Surrogate-model predictions

KCl(100) covered by hexagonal Co(10-11) / estimated r2SCAN+rVV10 (remark: this method failed a lab check: work of separation) / work of separation (WoS) 0.6 J m-2
Na2O(110) covered by Nb4O5(100) / estimated r2SCAN+rVV10 (remark: this method failed a lab check: work of separation) / work of separation (WoS) 2.21 J m-2
Sr2NBr(10-14) covered by Ag(110) / estimated r2SCAN+rVV10 (remark: this method failed a lab check: work of separation) / work of separation (WoS) 1.09 J m-2
ScAuSn(100) covered by PtGe2(110) / estimated r2SCAN+rVV10 (remark: this method failed a lab check: work of separation) / work of separation (WoS) 1.77 J m-2
Fm-3m PtIn2(110) on Pnnm CaCl2(110) / estimated r2SCAN+rVV10 (remark: this method failed a lab check: work of separation) / work of separation (WoS) 0.35 J m-2
Fm-3m DyH2(111) on P63/mmc Os(10-11) / estimated r2SCAN+rVV10 / work of separation (WoS) 3.46 J m-2
BaCl2(001) covered by GaAs(111)A / estimated r2SCAN+rVV10 / work of separation (WoS) 0.43 J m-2
Ba5Sb4(201) covered by CoSi(110) / estimated r2SCAN+rVV10 (remark: this method failed a lab check: work of separation) / work of separation (WoS) 1.55 J m-2
CaTiO3(010) covered by tetragonal YSi2(001) / estimated r2SCAN+rVV10 (remark: this method failed a lab check: work of separation) / work of separation (WoS) 1.27 J m-2
TlAgTe(001) covered by AlSb(111)B / estimated r2SCAN+rVV10 / work of separation (WoS) 0.71 J m-2
AgYTe2(101) covered by Sb2Te(0001) / estimated r2SCAN+rVV10 (remark: this method failed a lab check: work of separation) / work of separation (WoS) 0.35 J m-2
KCl(110) covered by Mo3Ga(110) / estimated r2SCAN+rVV10 (remark: this method failed a lab check: work of separation) / work of separation (WoS) 0.85 J m-2
TbMg(110) covered by Ni3P(110) / estimated r2SCAN+rVV10 / work of separation (WoS) 2.96 J m-2
SrTa4O11(10-12) covered by Ba4Ta2O9(10-10) / estimated r2SCAN+rVV10 / work of separation (WoS) 1.36 J m-2
Au(111) covered by YZn(100) / estimated r2SCAN+rVV10 / work of separation (WoS) 3.5 J m-2
TaNi3(001) covered by FeNi3(111) / estimated r2SCAN+rVV10 / work of separation (WoS) 4.79 J m-2
BaAgSb(10-12) covered by Nb3B2(100) / estimated r2SCAN+rVV10 (remark: this method failed a lab check: work of separation) / work of separation (WoS) 2.14 J m-2
Mg(0001)/NbSi2(11−21) stack / estimated r2SCAN+rVV10 (remark: this method has passed no lab check, and failed one on pairs that react) / interfacial cleavage energy 2 J m-2
BaPbO3(001) covered by Ti3AlC(100) / estimated r2SCAN+rVV10 (remark: this method failed a lab check: work of separation) / work of separation (WoS) 5.2 J m-2
Ni(110) covered by Mo3Si(100) / estimated r2SCAN+rVV10 / work of separation (WoS) 4.87 J m-2
Pm-3n V3Si(100) on P4/nmm ThOTe(001) / estimated r2SCAN+rVV10 (remark: this method failed a lab check: work of separation) / work of separation (WoS) 1.17 J m-2
V2O5(001) covered by IrSi(010) / estimated r2SCAN+rVV10 (remark: this method failed a lab check: work of separation) / work of separation (WoS) 1.66 J m-2
CuGaS2(110) covered by Ni(110) / estimated r2SCAN+rVV10 (remark: this method failed a lab check: work of separation) / work of separation (WoS) 2.25 J m-2
tetragonal HfO2(101) covered by ilmenite-type CaSnO3(01-12) / estimated r2SCAN+rVV10 / work of separation (WoS) 1.69 J m-2